These calculated values have been blurred a little, so none is exact

* diamond (carbon), S-Si pair (S$_\text{C}$–Si$_\text{C}$): approximate hybrid DFT (HSE06) binding energy (energy released on pairing) for neutral defects -0.38 eV
* hafnium oxide [Pca2$_{1}$, No. 29], Ta-Zr pair (Ta$_\text{Hf}$–Zr$_\text{Hf}$): approximate hybrid DFT (HSE06) (remark: some electrons of Ta_Hf–Zr_Hf(-5) may be the host's own; Ta_Hf–Zr_Hf(-5) may not be converged; some electrons of Ta_Hf(-4) may be the host's own) binding energy (energy released on pairing) for Ta$_\text{Hf}^{-4}$ + Zr$_\text{Hf}^{-1}$ → (Ta$_\text{Hf}$-Zr$_\text{Hf}$)$^{-5}$ 0.17 eV
* 4H-silicon carbide, B-vacancy pair (B$_\text{C}$–Va$_\text{Si}$): approximate hybrid DFT (HSE06) (remark: B_C–v_Si(0) can rearrange into a lower defect; B_C–v_Si can rearrange into a lower defect; v_Si can rearrange into a lower defect) binding energy (energy released on pairing) for neutral defects 2.03 eV
* beta-gallium oxide [C2/m, No. 12], Si-Ti pair (Si$_\text{Ga}$–Ti$_\text{Ga}$): approximate hybrid DFT (HSE06) binding energy (energy released on pairing) for Fermi level at the host's own trapped hole's level -0.31 eV